{"compound": "In8Zn16Y9Ba3", "space_group": "P31m, no. 157", "method": "ML-r2SCAN", "cohesive energy [eV/atom]": 2.85}
{"compound": "NaScZr2Se6", "space_group": "C2/m", "method": "ML-r2SCAN", "cohesive energy [eV/atom]": 4.85}
{"compound": "Co5Ti7Zr", "space_group": "Imm2, no. 44", "method": "ML-r2SCAN", "cohesive energy [eV/atom]": 5.02}
{"compound": "Zr2Co2Zn3", "space_group": "C2/m", "method": "ML-r2SCAN", "cohesive energy [eV/atom]": 3.82}
{"compound": "NiZr3S5", "space_group": "P2/m", "method": "ML-r2SCAN", "cohesive energy [eV/atom]": 5.66}
{"compound": "BiVSeO6", "space_group": "Cmc21", "method": "ML-r2SCAN", "cohesive energy [eV/atom]": 4.56}
{"compound": "Ca5YO4", "space_group": "R-3m, no. 166", "method": "ML-r2SCAN", "cohesive energy [eV/atom]": 5.12}
{"compound": "Ti4MnCrSe9", "space_group": "C2/c", "method": "ML-r2SCAN", "cohesive energy [eV/atom]": 4.40}
{"compound": "Ga4RhLi3", "space_group": "Im-3m, no. 229", "method": "ML-r2SCAN", "cohesive energy [eV/atom]": 3.06}
{"compound": "P2H3Cl3GaN", "space_group": "Pnma, no. 62", "method": "ML-r²SCAN+rVV10", "cohesive energy [eV/atom]": 3.31}
{"compound": "Ca2Y5Mn3SnBi3", "space_group": "Pm", "method": "ML-r²SCAN+rVV10", "cohesive energy [eV/atom]": 4.04}
{"compound": "NbHfAgBaO6", "space_group": "C2, no. 5", "method": "ML-r2SCAN", "cohesive energy [eV/atom]": 6.38}